Machine-learning estimates, not calculations

ML-HSE gives a fluorine–fluorine defect pair (F_{C}–F_{C}) in 4H-silicon carbide a binding energy (positive if they attract) (F_C(-1) + F_C(0) → F_C–F_C(-1)) of 2.27 eV.
ML-predicted HSE gives a nickel–cobalt defect pair (Ni_{Si}–Co_{i}) in sinoite (disilicon dinitride oxide) a binding energy (positive if they attract) (Fermi level at mid-gap) of 2.59 eV.